# Surrogate-model predictions for real and hypothetical materials (not first-principles results)

ML-HSE06 gives BeAl2HfO6 [P21/c] a predicted direct gap E_g^dir of 6.90 eV.

ML-r2SCAN+rVV10 gives K2Cu2GeSe4 [P-4] a predicted direct gap E_g^dir of 1.00 eV.

ML-HSE06 gives Mg₃Zn₂In₂N₄O₂ [R3m] a predicted direct gap E_g^dir of 1.37 eV.

ML-HSE06 gives Y₃Ga₅HfO₁₄ [P321] a predicted direct gap E_g^dir of 5.51 eV.

ML-r2SCAN+rVV10 predicts that C₁₅H₁₂FP₃O₂ [P1̄] has a predicted direct gap E_g^dir of 3.69 eV.

ML-HSE06 gives Ba₃Si₃SnGe₂Se₁₂ [P1] a predicted direct gap E_g^dir of 2.51 eV.

ML-HSE06 gives PdSiSe [Pca2₁] a predicted direct gap E_g^dir of 0.89 eV.

ML-HSE06 predicts that CsK₂Sb₃As [P6₃/mmc] has a predicted direct gap E_g^dir of 0.74 eV.

ML-HSE06 gives Sb₂TeS₅ [P1̄] a predicted direct gap E_g^dir of 1.44 eV.

ML-HSE06 predicts that NaTbSe₂ [R3̄m] (remark: 4f levels left out) has a predicted direct gap E_g^dir of 3.61 eV.

ML-r²SCAN predicts that Mg6Y5Ti7S24 [P-3m1] has a predicted direct gap E_g^dir of 0.29 eV.

ML-HSE06 predicts that C₁₄H₁₂CuN₄O₄ [C2/c] has a predicted direct gap E_g^dir of 3.86 eV.

ML-r²SCAN predicts that Sr₃MgPb₂O₈ [P3̄m1] has a predicted direct gap E_g^dir of 1.99 eV.

ML-HSE06 predicts that C₉H₁₁NiO₆S [C2] has a predicted direct gap E_g^dir of 4.14 eV.

ML-HSE06 gives TmHCl₂ [P6₃/mmc] (remark: 4f levels left out) a predicted direct gap E_g^dir of 5.69 eV.

ML-HSE06 gives NdCuCl₄ [I4₁/a] (remark: 4f levels left out) a predicted direct gap E_g^dir of 4.05 eV.

ML-r2SCANh predicts that RbBiNiWO₆ [P2₁] has a predicted direct gap E_g^dir of 3.84 eV.

ML-r2SCAN+rVV10 predicts that Rb₄GaI₅ [I4/m] has a predicted direct gap E_g^dir of 3.49 eV.

ML-HSE06 predicts that Sr₅Ga₆O₁₄ [Cm] has a predicted direct gap E_g^dir of 4.53 eV.

ML-HSE06 gives Na3Ca4(PO4)3(TeO3) [P63] a predicted direct gap E_g^dir of 6.10 eV.

ML-r2SCAN+U+rVV10 predicts that ZnFePbF₆ [I4/mmm] has a predicted direct gap E_g^dir of 3.08 eV.

ML-HSE06 gives FrTl₂F₇ [Cmmm] a predicted direct gap E_g^dir of 3.77 eV.

ML-HSE06 gives Cu₂FeAlO₅ [P1] a predicted direct gap E_g^dir of 2.75 eV.

ML-r2SCAN+U predicts that FrFe₂F₇ [P2₁/m] has a predicted direct gap E_g^dir of 3.60 eV.